About these data: all values are estimated by a machine-learned model of the named method and are neither calculated nor measured. Some random noise has been added.

What does surrogate r2SCAN+rVV10 give for the work of separation of Ir(001) bonded to zircon-type ZrSiO4(100) with 1/2 ML of manganese in between (remark: this method failed a lab check: a work of adhesion's change between two substrates)? about 1.8 J/m2.
With exchange and correlation described by surrogate DFT-r2SCAN, the work of separation (relaxed, with the impurity staying on whichever surface gives the lower energy) for the Pd(001)/ζ-Fe2N-type W2C(111) interface after the addition of 1.0e15 atoms/cm² of oxygen (remark: not checked against measurements) is 0.8 J/m2.
The entry for a layer of Pd(001) on a substrate of In2O3(110) (bixbyite type) with boron at a dose of 1.1e15 cm^-2 sandwiched between them (remark: not checked against measurements) records the surrogate DFT-r2SCAN relaxed separation energy per unit area as 1.72 J/m2.
In the case of an interface holding oxygen at a coverage of 0.67 ML between Al(111) and Hf-terminated aluminium diboride-type HfB2(0001) (remark: this method has passed no lab check, and failed one on pairs that react), the relaxed film-substrate work of separation from surrogate r2SCAN+rVV10 is 0.9 J/m2.
